# Estimates from a network trained on simulations for known or invented materials (not calculations)

We ran ML-r2SCAN with HSE06 band edges on the hydrogen interstitial in monoclinic Sr$_{2}$V$_{2}$O$_{7}$ (distrontium divanadate) (C2/m) (remark: further charges may be stable) and found that its transition level above valence band (0/-1) is 4.5 eV. We ran ML-HSE06 on Er on W's site in Cu2WO4 (P-1) (remark: further charges may be stable; 4f levels left out) and found that its transition level above valence band (0/-1) is 0.6 eV. We ran ML-r2SCAN with HSE06 band edges on the gallium vacancy in triclinic ZnGa$_{3}$ON$_{3}$ (P1) (remark: further charges may be stable) and found that its transition level above valence band (0/-1) is 1.6 eV. When Si on B's site in BN (P63/mmc) is calculated with ML-HSE06 (remark: further charges may be stable), the transition level above valence band (0/-1) is 3.6 eV. When carbon substituting for arsenic in tetragonal CuGa$_{2}$AsS$_{2}$ (I$\bar{4}$m2) is calculated with ML-r2SCAN with HSE06 band edges (remark: further charges may be stable), the transition level above valence band (0/-1) is 0.1 eV. When antisite selenium on the arsenic sublattice in rhombohedral ZnAl$_{4}$As$_{4}$Se (R3m) is calculated with ML-HSE06 (remark: further charges may be stable), the transition level above valence band (0/-1) is 2.4 eV. We ran ML-DD-RSH-CAM on copper substituting for yttrium in triclinic ordered YMo$_{1.5}$W$_{1.5}$N$_{5}$ (P1) (remark: further charges may be stable) and found that its transition level above valence band (0/-1) is 0.1 eV. When La on Ba's site in Ba3In2O6 (I4/mmm) is calculated with ML-r2SCAN with HSE06 band edges (remark: further charges may be stable), the transition level above valence band (0/-1) is 2.5 eV. When selenium substituting for arsenic in triclinic As$_{2}$S$_{3}$ (arsenious sulfide) (P$\bar{1}$) is calculated with ML-HSE06 (remark: further charges may be stable), the transition level above valence band (0/-1) is 1.3 eV. We ran ML-r2SCAN with HSE06 band edges on W on Mg's site in Mg3WN4 (Pmn21) (remark: further charges may be stable) and found that its transition level above valence band (0/-1) is 4.0 eV. When the tellurium vacancy in tetragonal ordered Mg$_{0.5}$Hg$_{0.5}$Te (P$\bar{4}$m2) is calculated with ML-r2SCAN+rVV10 with HSE06 band edges (remark: further charges may be stable), the transition level above valence band (0/-1) is 1.3 eV. When nitrogen substituting for oxygen in monoclinic Li$_{3}$Sn$_{4}$Au$_{3}$O$_{13}$ (Cc) is calculated with ML-HSE06 (remark: further charges may be stable), the transition level above valence band (0/-1) is 1.2 eV. We ran ML-r2SCAN+rVV10 with HSE06 band edges on magnesium substituting for lithium in tetragonal LiTmZrSe$_{4}$ (P4$_{1}$22) (remark: further charges may be stable; 4f levels left out) and found that its transition level above valence band (0/-1) is 2.1 eV. When magnesium substituting for aluminum in monoclinic GaAl$_{2}$Sb$_{3}$ (Cc) is calculated with ML-r2SCAN+rVV10 with HSE06 band edges (remark: further charges may be stable), the transition level above valence band (0/-1) is 0.0 eV. When Sc on Ti's site in CuSc2TiO6 (R3) is calculated with ML-HSE06 (remark: further charges may be stable), the transition level above valence band (0/-1) is 0.4 eV. We ran ML-HSE06 on antisite silicon on the sulfur sublattice in tetragonal Ga$_{2}$SiS (I$\bar{4}$2d) (remark: further charges may be stable) and found that its transition level above valence band (0/-1) is 0.4 eV.